crystal, symmetry, system, theory, remark, result
Sc5Pd2, No. 66, -, ML-DFT (PBEsol), -, shear modulus of elasticity 23.0 GPa
B9H6O3W, No. 11, -, ML-r2SCAN+rVV10, -, average electron effective mass 2.63 mₑ
film of IrGe on diamond(110), -, -, ML-r2SCAN meta-GGA, -, interface energy E_int 4.00 J/m^2
ScSe, No. 63, -, ML-r2SCAN+rVV10, -, intraband plasma frequency 3.01 eV
amorphous Si28S44Se28, -, -, ML-r2SCAN with HSE06's shift, a learned potential made the glass; this method failed a lab check, predicted Eg (Tauc) 2.78 eV
Li2Ge2TeSe2, R-3m, -, ML-DD-r2SCANH with spin-orbit coupling, -, predicted VBM–CBM gap 1.28 eV
Ca8Y, No. 139, -, "ML-r2SCAN, from the Fermi surface", -, average Drude plasma frequency 2.33 eV
AlAsSb (Sb fraction 0.9375)–Al0.375Ga0.625As0.375Sb0.625 heterointerface on GaSb(001), -, -, ML-HSE06 with spin–orbit coupling, this method failed a lab check, conduction band offset of the second layer with respect to the first layer -0.47 eV
TlAlF4, Cmcm, -, ML-r2SCAN meta-GGA, -, high-frequency relative permittivity 2.68
SmNb2Ga4, No. 139, (112)-oriented surface, ML-r2SCAN meta-GGA, -, electron work function 3.87 eV
monolayer SnO on Ca2N, -, -, ML-r2SCAN+rVV10 with HSE06 band edges, this method failed a lab check, n-type Schottky barrier height 1.60 eV
amorphous Si73Li19B8 oxide, -, -, ML-r2SCAN+rVV10, a learned potential made the glass, density 2.24 g cm⁻³
ZnSe–InAlP (In fraction 0.75) heterointerface on GaSb(001), -, -, ML-HSE06 with spin–orbit coupling, this method failed a lab check, conduction band offset of the second layer with respect to the first layer 0.11 eV
HfSi2N4, No. 164, (0001)-oriented surface, ML-r2SCAN meta-GGA, -, valence band maximum below the vacuum level 6.58 eV
MgSe–Cd0.5625Mg0.4375S0.5Se0.5 heterointerface on CdS0.125Se0.875(001), -, -, ML-HSE06 with spin–orbit coupling, this method failed a lab check, conduction band offset of the second layer with respect to the first layer -0.75 eV
MgGa2SiN4, No. 121, substitutional La impurity at the Ga site, ML-HSE06 hybrid DFT, further charges may be stable, charge-state transition level (1+/0) referenced to the VBM 0.45 eV